Neural-network predictions for known or invented materials (not simulated directly).

MgInPS(110) slab [P-1]
functional: ML-r2SCAN+rVV10
ionization potential: 5.72 eV

PdPt31S32(100) slab [Immm]
functional: ML-r²SCAN
ionization potential: 5.61 eV

InTiSbO6(0001) slab [P312]
functional: ML-r2SCAN+U+rVV10
ionization potential: 7.81 eV

Ag2BeSiS4(100) slab [I-4]
functional: ML-r²SCAN
ionization potential: 6.15 eV

Sr2CaMoO6(111) slab [Fm-3m]
functional: ML-r²SCAN
ionization potential: 3.59 eV

NiHf2O6 [P42/mnm], (211) surface
functional: ML-r²SCAN
ionization potential: 6.70 eV

InAgSe9S3 [F222], (011) surface
functional: ML-r²SCAN
ionization potential: 5.39 eV

Na3TaTe4 [I-43m], (110) surface
functional: ML-r2SCAN+rVV10
ionization potential: 4.37 eV